ML-r²SCAN+U gives LiLa3Cu4Si2O16 (P-1) a largest atomic moment of 0.64 μB.
ML-r²SCAN gives tetragonal Ba<sub>2</sub>Zn<sub>3</sub>SnGe<sub>4</sub> (P-4m2) a lowest plasmon of 12.2 eV.
ML-r²SCAN gives ScZrSnC (Cmmm) an interband ε2 (0.5 eV) of 34.1.
ML-r²SCAN predicts that monoclinic SrW<sub>2</sub>TeO<sub>9</sub> (P2<sub>1</sub>) has a largest longitudinal d of 10.7 pC/N.
ML-r²SCAN+U gives monoclinic Lu<sub>5</sub>V<sub>2</sub>O<sub>12</sub> (C2) a mean phonon frequency of 349 cm-1.
ML-r²SCAN gives a neutral Hg-site vacancy (VHg) in monoclinic HgWS<sub>4</sub> (C2/c) (Hg-rich) a change of net moment of 0.00 μB.
ML-r²SCAN gives tetragonal Mn<sub>4</sub>AlNa<sub>3</sub> (P4/mmm) a reflectance (550 nm) of 48.4 %.
ML-r²SCAN gives tetragonal lithium cyanamide (I4/mmm) a refractive index of 1.638.
ML-r²SCAN+rVV10 predicts that I4/mcm Zr2Ni(211) on Fd-3m YRh2(100) has a contact potential of -0.33 eV.
ML-PBEsol+U gives orthorhombic TlF<sub>2</sub> (Cmce) a refractive index of 1.82.
ML-r²SCAN+rVV10 with HSE06 band edges predicts that P-62m Pt2Ge(10-11) on F-43m HfPdSn(100) (remark: this method failed a lab check) has a hole barrier of 0.31 eV.
ML-r²SCAN with HSE06 band edges predicts that Ge on the Cd site (GeCd) in tetragonal cadmium germanium arsenide (I-42d) (Δμ at the growth limit of lowest defect ΔH<sub>f</sub>) (remark: further charges may be stable) has a formation energy with Fermi level at valence band top (charge 0) of 1.23 eV.